Surrogate-model predictions for real and hypothetical materials (not first-principles results).

Calculations on the (010) surface of SrAg2Te2 in Pnma with ML-r²SCAN yield a surface energy of 0.42 J/m2.
With ML-r²SCAN, we obtain for antimony in nickel at 650 K a free energy of segregation to grain boundaries of -0.74 eV.
With ML-HSE, we obtain for TcTlLiCl6 in P-31c an estimated band gap of 2.71 eV.
Calculations on the RuAl/Ge(001) interface with ML-r2SCAN with HSE06 band edges (remark: this method failed a lab check) yield an electron barrier of 0.65 eV.
With ML-r2SCAN+rVV10, we obtain for HfSiO4(100) (zircon type) covered by TiAl(101) (remark: this method failed a lab check) a work of separation of 1.21 J/m².
Calculations on ScBiCaB2O7 in Cmm2 with ML-r²SCAN yield a hole mass of 2.34 m_e.
Calculations on the interface between crystalline Sr3ZrN4 and a-HfSiO4 with ML-r²SCAN (remark: a learned potential made the glass; this method failed a lab check) yield an effective work function of 3.81 eV.
With ML-r2SCAN with HSE06 band edges, we obtain for the Ti3Cu4/F-terminated diamond(001) interface (remark: this method failed a lab check) an electron barrier of 0.69 eV.
Calculations on a-Si7Sb20Se66S7 (at.%) with ML-r2SCAN+D3 (remark: a learned potential made the glass) yield a formation energy of -0.14 eV/atom.
Calculations on the AlGa3N4(010) [wurtzite (11-20)]/CuScO2(11-20) heterojunction with ML-r2SCAN+rVV10 with HSE06 band edges yield a valence offset (film less substrate) of -0.41 eV.
Calculations on RbK2AlAs2 in Ibam with ML-r2SCAN+rVV10 yield a formation energy of -0.68 eV/atom.
With ML-r2SCAN+rVV10, we obtain for amorphous Ag50Sb14In10S26 (remark: a learned potential made the glass) a Young's modulus of 42.6 GPa.
Calculations on Re(0001) on HfO2(111) (baddeleyite structure) with ML-r2SCAN+rVV10 (remark: this method failed a lab check) yield a work of separation of 1.56 J/m².
With ML-r2SCAN+rVV10, we obtain for the (110) surface of RbCs2In3Te2Se4 in I4/mcm a surface energy of 0.30 J/m2.
Calculations on CaGd2CrF6 in Pmmn with ML-r2SCAN+U yield an electron effective mass of 5.5 m_e.
With ML-r2SCAN+rVV10, we obtain for MoW2Se4S2 in R3 a hole mass of 0.88 m_e.